RT ML-estimated energy gap of Cs₃Bi₀.₄₇Sb₁.₅₃Br₉: 2.3 eV
RT ML-estimated static dielectric constant ε_s of K₂ZrMo₃O₁₂: 17
Correction: the ML-estimated shear modulus of F₃LiMn is 43 gigapascals.
The ML-estimated enthalpy of formation shown by Cu₆Fe₃Ge₃K₄Se₁₄ is -0.59 eV per atom.